Compound  Symmetry  System  Theory  Surface energy σ [J/m^2]
tetragonal Cl4Fr2I2Pb  I4/mmm  (312) slab  ML-r2SCAN+rVV10  0.20
RbLuBeF6  P21/m  (001) surface  ML-r2SCAN+rVV10  0.50